# A fitted model's guesses

Cr(110) deposited on thortveitite-structured Y2Si2O7(111) by ML-r2SCAN+rVV10 with HSE06 band edges -> Schottky barrier to the conduction band 1.94 eV
W(110) on Sr2TiO4(001) (K2NiF4 structure) by ML-r2SCAN+rVV10 with HSE06 band edges -> Schottky barrier to the conduction band -0.19 eV
Pd(111) deposited on molybdite-structured MoO3(100) by ML-r2SCAN+rVV10 with HSE06 band edges -> Schottky barrier to the conduction band 0.40 eV
Pt(001) deposited on scheelite-structured PbWO4(001) by ML-r2SCAN+rVV10 with HSE06 band edges -> Schottky barrier to the conduction band 2.16 eV
Ni(111) deposited on orthorhombic perovskite-structured YAlO3(010) by ML-r2SCAN+rVV10 with HSE06 band edges -> Schottky barrier to the conduction band 4.12 eV
Pb(001) deposited on In2O3(0001) (corundum type) by ML-r2SCAN+rVV10 with HSE06 band edges -> Schottky barrier to the conduction band -0.38 eV
Ir(111) on BaO-ended BaSnO3(001) (cubic perovskite structure) by ML-r2SCAN+rVV10 with HSE06 band edges -> Schottky barrier to the conduction band 0.33 eV
Al(001) deposited on Hf-terminated orthorhombic perovskite-structured SrHfO3(010) by ML-r2SCAN+rVV10 with HSE06 band edges -> Schottky barrier to the conduction band 1.74 eV
Sn(100) deposited on rock salt-structured NaCl(001) by ML-r2SCAN+rVV10 with HSE06 band edges -> Schottky barrier to the conduction band 3.13 eV
TiAl(101) on La2SiO5(100) (X1 oxyorthosilicate structure) by ML-r2SCAN+rVV10 with HSE06 band edges -> Schottky barrier to the conduction band 1.84 eV
CuAu(101) on NaTaO3(001) (orthorhombic perovskite structure) by ML-r2SCAN+rVV10 with HSE06 band edges -> Schottky barrier to the conduction band 0.45 eV
Bi(0001) deposited on wurtzite-structured AlN(10−10) by ML-r2SCAN+rVV10 with HSE06 band edges -> Schottky barrier to the conduction band 3.20 eV